Provenance: each value below was estimated by a machine-learned model emulating the named method, and none was calculated or measured. Some random noise has been added.

The predicted segregation energy per atom (most stable interface position minus a position inside the semiconductor) for Ge substituting for Si at the boundary between Si(001) and a film of amorphous ErLaO3 (remark: an idealized interface; a learned potential made the glass), using ML-r2SCAN, is 0.2 eV.
[ML-HSE06] The neutral complex binding energy for the nearest-neighbour pair of Ca on the Ge sublattice and a single B interstitial in germanium is about 3.67 eV.
Note on the Cu interstitial where Ni5Ga3 (relaxed from COD 1523251) meets Si(111) (remark: an idealized interface): segregation energy (energy change on moving the dopant from inside the semiconductor to its most stable interface site) with ML-r2SCAN is -1.6 eV.
The entry for the Ce(001)/Zr-ended ZrB2(0001) (aluminium diboride structure) junction incorporating 3.8 C atoms per square nanometre (remark: this method has passed no lab check, and failed one on pairs that react) records the ML-r2SCAN+rVV10 impurity-modified work of separation as about 3.3 J/m2.
Here the solute segregation energy (energy with the dopant at its preferred interface site less that with it in the semiconductor) for substitutional Al on the Si site sitting between the NiGa film and the SiGe(110) surface (remark: an idealized interface) is given by ML-r2SCAN as -1.23 eV.
For the Mn_i defect in the interfacial region of Mo3Ge/SiGe(110) (remark: an idealized interface), we find the ML-r2SCAN interface segregation energy to be about -2.8 eV.
This section concerns one vanadium atom in place of a host Ge atom as a nearest neighbour of the Mn interstitial in Ge (remark: all defects neutral), whose pair binding energy in ML-HSE06 is 2.5 eV.
The ML-HSE06 number for the neutral-state binding energy of a pair of adjacent defects in InP comprising a single Li interstitial and the Pt_i defect is 0.91 eV.
What does ML-r2SCAN give for the segregation energy (dopant energy at the best interface site minus that inside the semiconductor) of the Cu interstitial placed at the NbGe2 (CrSi2 type)-on-Si(110) interface (remark: an idealized interface)? -2.0 eV.
